Surrogate-model predictions

Formula & Space group & System & Theory & Result \\
\hline
germanium & - & Zn_Ge substitutional defect directly beside substitutional Si on the Ge site & ML-HSE06 & Fermi-level-dependent binding energy at the valence band's top -0.05 eV \\
α-Al2O3 & - & Hf_Al-N_i pair & surrogate HSE06 & binding energy (positive if they attract) (Fermi level at the conduction band's bottom) 0.73 eV \\
monoclinic HfO2 & - & complex of an extra, interstitial Cu atom and a Li atom at an interstitial site & ML-predicted HSE06 & binding energy for Cu_i(-1) + Li_i(+1) → Cu_i–Li_i(0) 0.67 eV \\
monoclinic ZrO$_{2}$ & - & complex of N on the O site and a vanadium interstitial & ML-predicted DFT-HSE06 & binding energy E$_{b}$ (energy cost of separating the pair) for neutral pair from neutral constituents 3.19 eV \\
In0.5Ga0.5As, with In and Ga in alternate (001) planes (the real alloy is mostly random) & - & 1NN complex of Cl at a site normally held by As with Sr occupying one Ga site & ML-predicted HSE06 & binding energy (positive if they attract) (Cl_As(+2) + Sr_Ga(-1) → Cl_As–Sr_Ga(+1)) 1.25 eV \\
cubic Sc2O3 & - & Ge substituting for Sc next to a Co atom at an interstitial site & ML-predicted HSE06 & binding energy of the complex formed via Ge_Sc(-1) + Co_i(-1) → Ge_Sc–Co_i(-2) 1.19 eV \\
diamond cubic Si & - & substitutional As on the Si site next to Be at an interstitial site & ML-predicted HSE06 & binding energy (positive if they attract) (between neutral defects) 0.29 eV \\
molybdenite (MoS2) & P63/mmc & As on the S site paired with a Ti_Mo substitution & ML-estimated HSE06 & charge-conserving binding energy for As_S(0) + Ti_Mo(-1) → As_S–Ti_Mo(-1) 0.34 eV \\
α-quartz SiO2 & - & Cu_Si substitution next to S substituting for O & ML-estimated HSE06 & binding energy, neutral complex from neutral partners 4.39 eV \\
wurtzite GaN & - & magnesium replacing a gallium atom paired with an extra, interstitial cobalt atom & ML-estimated HSE06 & equilibrium binding energy at mid-gap 1.11 eV \\
3C-SiC & - & Ba substituting for C as a nearest neighbour of one C atom in an interstitial position & ML-HSE06 & defect-pair binding energy for Ba_C(+1) + C_i(+2) → Ba_C–C_i(+3) 1.91 eV \\
wurtzite AlN & - & complex of a single S atom replacing N and I occupying one N site at nearest-neighbour separation & surrogate HSE06 & binding energy for all-neutral constituents 0.25 eV \\